Estimates for ideal, clean interfaces

Calculations on C2/m MgMoO4(110) on P63mc BeO(10-10) with ML-estimated r2SCAN+rVV10 yield a work of separation W_sep of 0.72 J m-2.
Calculations on P4/mmm TiAl(110) on P-3m1 Hf2N2S(01-11) with ML-estimated r2SCAN+rVV10 (remark: this method failed a lab check: work of separation) yield a work of separation W_sep of 1.66 J m-2.
Calculations on I41/amd WB(001) on I-42d SiO2(100) with ML-estimated r2SCAN+rVV10 (remark: this method failed a lab check: work of separation) yield a work of separation W_sep of 1.93 J m-2.
Calculations on R-3m Ca2PI(10-14) on F-43m AlAs(110) with ML-estimated r2SCAN+rVV10 yield a work of separation W_sep of 0.58 J m-2.